Read every value below as a machine-learned estimate of what the stated method would give, not as a calculation or measurement. Some random noise has been added.

For Zr$_2$Si on Ge(100) with the selenium-on-Ge substitution at the interface (remark: an idealized interface), the segregation energy (minimum dopant energy over interface sites minus its energy within the semiconductor) expected from ML-predicted DFT (r2SCAN) is -2.35 eV.
This section concerns Se on O's site next to Te on O's site in rutile TiO2 (P42/mnm), whose pairing energy for neutral defects (positive if bound) in ML-predicted hybrid DFT (HSE06) is 0.6 eV.
For a defect pair of C at an interstitial site and Hf at an interstitial site in quartz (silicon(IV) oxide) (#154), the binding energy Eb (positive means attraction) for neutral pair from neutral constituents expected from ML-predicted hybrid DFT (HSE06) is 4.2 eV.
Here the dopant segregation energy (best interface site relative to the semiconductor interior, negative if the interface is preferred) for the TiB/Si(110) interface with the Sn_Si substitutional defect (remark: an idealized interface) is given by ML-predicted DFT (r2SCAN) as -0.2 eV.
Note that the ML-predicted DFT (r2SCAN) segregation energy (negative when the best interface site is more stable than a site inside the semiconductor) for the Cu_i defect at the AuAl$_2$ (fluorite type)/Si(100) interface (remark: an idealized interface) is about -1.2 eV.
What does ML-predicted DFT (r2SCAN) give for the film-substrate work of separation (including relaxation, with the impurity remaining on the surface where it is more stable) of an overlayer of Ca(001) on β-gallia-type Ga$_2$O$_3$(100) with magnesium at a coverage of 0.83 ML at the buried interface (remark: not checked against measurements)? 1.54 J/m^2.
Our ML-predicted hybrid DFT (HSE06) estimate of the total neutral-cluster binding energy for a single Sb2SV defect in Si is about 6.50 eV.
With exchange and correlation described by ML-predicted hybrid DFT (HSE06), the binding energy (positive if they attract) (between neutral defects) for interstitial Hf next to interstitial N in diamond cubic Si (Fd-3m) is 2.6 eV.
ML-predicted DFT (r2SCAN) | Cu(001) on V$_2$O$_5$(001) with 9.8 atoms of fluorine per square nanometre between them (remark: not checked against measurements) | relaxed work of separation | 0.2 J/m^2
The ML-predicted hybrid DFT (HSE06) result for the binding energy (positive if they attract) (between neutral defects) of Co on Si's site next to interstitial Cl in diamond cubic Si (Fd-3m) is about 1.1 eV.
The ML-predicted DFT (r2SCAN) number for the dopant segregation energy (positive if the dopant prefers the semiconductor interior to every interface site) of an interstitial nitrogen atom at the TiAl$_3$/Si(111) interface (remark: an idealized interface) is about -1.6 eV.
In this work, the E_bind (neutral pair from neutral constituents, positive if bound) for the complex formed by carbon on the silicon site and fluorine on the silicon site (CSi–FSi) in zinc-blende Si0.5Ge0.5 (ordered mixed crystal) at the ML-predicted hybrid DFT (HSE06) level is 0.2 eV.
Property: pair binding energy (neutral pair from neutral constituents, > 0 is attractive); system: C on N's site next to interstitial Na in wurtzite AlN (P63mc); ML-predicted hybrid DFT (HSE06) value: 4.26 eV.
Using ML-predicted hybrid DFT (HSE06), we find that the total association energy (energy released when the vacancy and all dopants come together, all species neutral) for the vacancy-dopant cluster AlTe3V in diamond cubic Si (Fd-3m) is 9.2 eV.
If you need the complex binding energy for neutral pair from neutral constituents (> 0 is attractive) for C on Ge's site next to interstitial Zr in diamond-cubic Ge (Fd-3m), ML-predicted hybrid DFT (HSE06) gives 0.78 eV.
